| Crystal | Functional | Remark | Work of separation [J m-2] |
|---|---|---|---|
| tetragonal PbF4(001) on cubic MgO(100) | ML-r2SCAN+rVV10 | this method failed a lab check | 0.89 |
| cubic Ta(110) on cubic Bi4Ge3O12(100) | ML-r2SCAN+rVV10 | this method failed a lab check | 3.65 |
| orthorhombic Rb2PtS2(011) on orthorhombic AlGaN2(100) [wurtzite (11-20)] | ML-r2SCAN+rVV10 | this method failed a lab check | 0.62 |
| cubic Ag(100) on rhombohedral Sb2Te3(0001) | ML-r2SCAN+rVV10 | this method failed a lab check | 0.85 |
| cubic PdCu3(111) on hexagonal PtSb(10-10) | ML-r2SCAN+rVV10 | this method failed a lab check | 2.04 |
| cubic Cu2O(110) on cubic C(110), coincidence cell 2 | ML-r2SCAN+rVV10 | this method failed a lab check | 2.29 |
| orthorhombic CrB4(100) on orthorhombic SrGd2O4(100) | ML-r2SCAN+rVV10 | this method failed a lab check | 1.83 |
| P63/mmc RhTe(10-10) on Fm-3m CaO(100) | ML-r2SCAN+rVV10 | this method failed a lab check | 0.40 |
| Ibam Ba2ZnAs2(110) on I-42d AgGaS2(101) | ML-r2SCAN+rVV10 | this method failed a lab check | 0.92 |
| tetragonal CuBSe2(101) on tetragonal HfSiS(001) | ML-r2SCAN+rVV10 | this method failed a lab check | 0.58 |
| I-42d AgGaTe2(110) on I41/a BaWO4(001) | ML-r2SCAN+rVV10 | this method failed a lab check | 0.38 |
| tetragonal V5Si3(110) on cubic C(100) | ML-r2SCAN+rVV10 | this method failed a lab check | 5.19 |